# Approximate values from a learned model for materials that may not exist (not first-principles results)

ML-r2SCAN run on Sr3LaAl9Ga3Ag6 [P-62m, #189] finished: visible transmittance T_vis at a film thickness of 10 nm = 20.7 %
ML-r2SCAN run on Y13Hf3Ag7 [P-3m1, #164] finished: visible transmittance T_vis at a film thickness of 10 nm = 31.8 %